formula; space group; system; theory; result
Gd5Mg2Zn3In5O20; I222; -; ML-HSE06; high-frequency dielectric constant 3.88
monoclinic AlSbTe3; P21/m; calculated at 300 K; ML-r²SCAN+rVV10; lattice thermal conductivity without isotope scattering 1.87 W m⁻¹ K⁻¹